# ML estimates for known or invented materials

Formula, Symmetry, Case, Method, Remark, Result
CaIn4S7, "Pmn2_1, No. 31", "In vacancy, in the growth that favours it most", ML-r²SCAN with HSE06 band edges, further charges may be stable, defect formation energy at mid-gap 1.92 eV
Al3Ge2O14SbSr3, "P321, No. 150", "S-on-Sb substitution, in the growth that favours it most", ML-r²SCAN with HSE06 band edges, further charges may be stable, defect formation energy at mid-gap 1.76 eV
MgZn7O8, Cm, interstitial B, "an ML model of the study of a defect (r²SCAN, against HSE06's band edges)", further charges may be stable, defect formation enthalpy at mid-gap E_F under the growth conditions most favourable to the defect 0.99 eV
BaN2Ti, "P4/nmm, No. 129", "O-on-N substitution, in the growth that favours it most", ML-r²SCAN with HSE06 band edges, further charges may be stable, defect formation energy at mid-gap -0.78 eV
B6Ba2O12Zn, "P-1, No. 2", Cu interstitial, "an ML model of the study of a defect (r²SCAN, against HSE06's band edges)", further charges may be stable, defect formation enthalpy at mid-gap E_F under the growth conditions most favourable to the defect 2.00 eV
PtS2, "P-3m1, No. 164", "P-on-S substitution, in the growth that favours it most", ML-r²SCAN+rVV10 with HSE06 band edges, further charges may be stable, defect formation energy at mid-gap 1.19 eV
Bi2Te3, "R-3m, No. 166", "O-on-Te substitution, in the growth that favours it most", ML-r²SCAN+rVV10 with HSE06 band edges, further charges may be stable, defect formation energy at mid-gap 1.20 eV
SrZrO3, Pnma, interstitial Ni, "an ML model of the study of a defect (r²SCAN, against HSE06's band edges)", further charges may be stable, defect formation enthalpy at mid-gap E_F under the growth conditions most favourable to the defect 2.37 eV
CuP10, P-1, "Si on P's site, in the growth that favours it most", ML-r²SCAN+rVV10 with HSE06 band edges, further charges may be stable, defect formation energy at mid-gap 1.04 eV
AsIn7P6, "R3, No. 146", H interstitial, "an ML model of the study of a defect (r²SCAN+rVV10, against HSE06's band edges)", further charges may be stable, defect formation enthalpy at mid-gap E_F under the growth conditions most favourable to the defect 1.48 eV
CMg2, "Fm-3m, No. 225", H interstitial, "an ML model of the study of a defect (r²SCAN, against HSE06's band edges)", further charges may be stable, defect formation enthalpy at mid-gap E_F under the growth conditions most favourable to the defect 0.70 eV
InAl3O6, Pc, interstitial Pd, "an ML model of the study of a defect (r²SCAN, against HSE06's band edges)", further charges may be stable, defect formation enthalpy at mid-gap E_F under the growth conditions most favourable to the defect 5.51 eV
CaCd14MgO16, "Cm, No. 8", Cd self-interstitial, "an ML model of the study of a defect (r²SCAN, against HSE06's band edges)", further charges may be stable, defect formation enthalpy at mid-gap E_F under the growth conditions most favourable to the defect -0.58 eV
Gd6O12W, "R-3, No. 148", "Ta-on-W substitution, in the growth that favours it most", ML-r²SCAN with HSE06 band edges, further charges may be stable, defect formation energy at mid-gap -0.30 eV
clinopyroxene CaGe2MgO6, -, "Al interstitial, in the growth that favours it most", ML-r²SCAN with HSE06 band edges, further charges may be stable, defect formation energy at mid-gap 1.89 eV
CdTe4Zn3, "P-43m, No. 215", "Te on the Zn site, in the growth that favours it most", ML-r²SCAN with HSE06 band edges, further charges may be stable, defect formation energy at mid-gap 1.70 eV
As4SiSnZn2, "I-4, No. 82", "Al-on-Si substitution, in the growth that favours it most", ML-r²SCAN with HSE06 band edges, further charges may be stable, defect formation energy at mid-gap -0.17 eV
BiCs5Mo4O16, "C2/c, No. 15", "Nb-on-Mo substitution, in the growth that favours it most", ML-r²SCAN with HSE06 band edges, further charges may be stable, defect formation energy at mid-gap 1.59 eV
alpha-CaN2Si, -, "Ni-on-Ca substitution, in the growth that favours it most", ML-r²SCAN with HSE06 band edges, further charges may be stable, defect formation energy at mid-gap 1.41 eV
Bi2S2Se, "C2/m, No. 12", "F-on-S substitution, in the growth that favours it most", ML-r²SCAN+rVV10 with HSE06 band edges, further charges may be stable, defect formation energy at mid-gap 0.11 eV
Ag2ZnGeTe4, I-4, "Ge on Zn's site, in the growth that favours it most", ML-r²SCAN+rVV10 with HSE06 band edges, further charges may be stable, defect formation energy at mid-gap 0.86 eV
shandite-type Co3InS2Sn, -, "Se-on-S substitution, in the growth that favours it most", ML-r²SCAN with HSE06 band edges, further charges may be stable, defect formation energy at mid-gap 0.30 eV
O4SiZn2, "Pnma, No. 62", "Li-on-Zn substitution, in the growth that favours it most", ML-r²SCAN with HSE06 band edges, further charges may be stable, defect formation energy at mid-gap 0.94 eV
BiC3Hf2O9Sn2, "Cc, No. 9", Sm-on-Bi substitution, "an ML model of the study of a defect (r²SCAN+rVV10, against HSE06's band edges)", further charges may be stable, defect formation enthalpy at mid-gap E_F under the growth conditions most favourable to the defect 1.86 eV
Mg2SeTe, "I-42d, No. 122", "Br-on-Te substitution, in the growth that favours it most", ML-r²SCAN+rVV10 with HSE06 band edges, further charges may be stable, defect formation energy at mid-gap -0.07 eV
As4Ba3Ge2, "C2/c, No. 15", "Ba vacancy, in the growth that favours it most", ML-r²SCAN+rVV10 with HSE06 band edges, further charges may be stable, defect formation energy at mid-gap 2.00 eV
O5TaV, "P2_1/c, No. 14", "Fe-on-vanadium substitution, in the growth that favours it most", ML-r²SCAN with HSE06 band edges, further charges may be stable, defect formation energy at mid-gap 1.78 eV
As2Mg, "I4_122, No. 98", "Si-on-As substitution, in the growth that favours it most", ML-r²SCAN with HSE06 band edges, further charges may be stable, defect formation energy at mid-gap 1.84 eV
GaNO2Zn2, "Cmc2_1, No. 36", F interstitial, "an ML model of the study of a defect (r²SCAN, against HSE06's band edges)", further charges may be stable, defect formation enthalpy at mid-gap E_F under the growth conditions most favourable to the defect 3.48 eV
As4Ga2HgSi, "R3m, No. 160", "Ga vacancy, in the growth that favours it most", ML-r²SCAN with HSE06 band edges, further charges may be stable, defect formation energy at mid-gap 1.75 eV
MoS2, "P6_3/mmc, No. 194", "N-on-S substitution, in the growth that favours it most", ML-r²SCAN+rVV10 with HSE06 band edges, further charges may be stable, defect formation energy at mid-gap 1.12 eV
CsDyS4, "P4/nbm, No. 125", "Te-on-S substitution, in the growth that favours it most", ML-r²SCAN+rVV10 with HSE06 band edges, further charges may be stable, defect formation energy at mid-gap 0.95 eV